| Crystal | Space group | Functional | Static relative permittivity |
|---|---|---|---|
| B10O9N4 | Amm2 | ML-r2SCAN | 3.87 |